ScSi(111) on V$_3$B$_2$(110), coincidence cell 3 / ML-r2SCAN+rVV10 (remark: this method failed a lab check) / ideal work of separation 3.88 J/m^2
a-Sc$_{0.9}$Si$_{0.1}$O$_{1.55}$/SiGe heterojunction / ML-r2SCAN with hybrid band edges (remark: a learned potential made the glass; this method failed a lab check) / conduction band offset (barrier for electrons) 2.18 eV